compound & space group & case & theory & remark & charge-state transition level (0/-1) referenced to the VBM [eV] \\
\hline
RaLu2Se4 & Pnma & Ra monovacancy & ML-DD-RSH-CAM & further charges may be stable & 0.33 \\
BaSr2RaSi2O8 & P-3m1 & Mg on Sr's site & ML-HSE06 & further charges may be stable & 5.69 \\